| formula | functional | valence-band offset (film minus the substrate) [eV] |
|---|---|---|
| SiGe (110) on a Sc2O3 (110) substrate | ML-r²SCAN+rVV10 with HSE06 band edges | 4.1 |